Estimated by a model fitted to DFT

formula & symmetry & case & method & remark & result \\
\hline
InP & F-43m & N migration by the interstitial mechanism, zinc-blende, charge -1 & ML-predicted r2SCAN meta-GGA & - & migration barrier 1.43 eV \\
zinc-blende CdTe & - & defect pair of Ga substituting for Cd and F substituting for Te & ML-estimated HSE06 hybrid DFT & shallow levels aren't counted & ε(+2/0) − E_v 1.07 eV \\